Machine-learning estimates, not calculations

lanthanum hexaboride (111) (Pm-3m)/tungsten carbide (10-11) (P-6m2) interface
functional: estimated r2SCAN+rVV10
work of separation: 3.04 J/m²